Properties predicted by machine learning for known or invented materials (not first-principles results):

Mo2CoC2 (molybdenum cobalt carbide) in #71 by ML-r²SCAN => intrinsic resistivity at 300 K 31 μΩ cm
As12H21NSe in #4 by ML-r²SCAN+rVV10 => conduction-band effective mass 1.6 m_0
Mg2Al2O5 (magnesium aluminum oxide) in #74, (121) slab by ML-r²SCAN => ionisation energy 5.9 eV
Sc4Hf11NbO16 (scandium hafnium niobium oxide) in #123 by ML-LDA => compression modulus 230 GPa
double-layer Sc2SbS2 by ML-r²SCAN+rVV10 (remark: this method failed a lab check) => work of separation 0.36 J/m²
GeB7Se6 in P1, (01-1) surface by ML-r²SCAN+rVV10 => ionisation energy 5.2 eV
La-Ni-Cu compound La3Ni2Cu in #62, (110) slab by ML-RPBE => RPBE-calculated nitrogen adsorption energy ΔE_N* -1.6 eV
SmPdPt in Pnma, (101) surface by ML-r²SCAN => surface energy σ 1.3 J/m²
monolayer h-BN on TiS2 by ML-r²SCAN+rVV10 => energy per unit area to separate the interface into unrelaxed slabs 0.3 J/m²
amorphous SiO2/HfO2 gate stack with 50% Li–50% Rb oxide dipole layer by ML-r²SCAN (remark: a learned potential made the glass; this method failed a lab check; the HfO2 is largely crystalline) => V_t shift -1.61 V
Cs2BaW2O8 (cesium barium tungsten oxide) in #15 by ML-r²SCAN => effective hole mass 13 m_0
ThS2(001) on a BeO(11-20) substrate by ML-r²SCAN+rVV10 with HSE06 band edges => valence-band edge of ThS2 above that of BeO 3.4 eV
HfO2 in P3121, Nb on Hf's site, in the growth that favours it most by ML-r²SCAN with HSE06 band edges (remark: further charges may be stable) => defect formation energy at mid-gap 0.4 eV
amorphous As51Y49 oxynitride with 27% N by ML-r²SCAN (remark: a learned potential made the glass) => predicted bandgap with tail states 3.0 eV
BaCaTa10Sn4Mo4 in #187 by ML-r²SCAN => predicted band gap 0.0 eV
amorphous SiO2/HfO2 gate stack with 50% Ga–50% Lu oxide dipole layer by ML-r²SCAN (remark: a learned potential made the glass; this method failed a lab check; the HfO2 is largely crystalline) => V_t shift -0.08 V
CeTaSi (cerium tantalum silicide) in #139, (001) slab by ML-GGA-PBEsol => work function Φ 2.3 eV
CaMgSi (calcium magnesium silicide) in #62, substitutional Li on the Mg site by ML-r²SCAN with HSE06 band edges (remark: further charges may be stable) => (-/0) CTL above the VBM 0.0 eV
CaO(100) grown on BaSnO3(110) by ML-r²SCAN+rVV10 (remark: this method failed a lab check) => work of separation 0.7 J/m²
Cmcm Sr3Sn2O7(100) on I41/amd TiO2(112) by ML-r²SCAN+rVV10 (remark: this method failed a lab check) => work of separation 0.8 J/m²
Be4Te3O in P-4m2, interstitial Be, in the growth that favours it most by ML-r²SCAN with HSE06 band edges (remark: further charges may be stable) => defect formation energy at mid-gap 3.1 eV
amorphous Ni51Al49 oxide by ML-r²SCAN with HSE06's shift (remark: a learned potential made the glass; this method failed a lab check) => predicted E_Tauc 4.3 eV
NaNiP3O9 in #146 by ML-r²SCAN+U => predicted band gap 5.0 eV
amorphous aluminum silicon lanthanum oxynitride (Si/(Al+Si+La) = 0.41, La/(Al+Si+La) = 0.17, N/(N+O) = 0.1) by ML-r²SCAN (remark: a learned potential made the glass) => formation energy E_f -2.9 eV atom⁻¹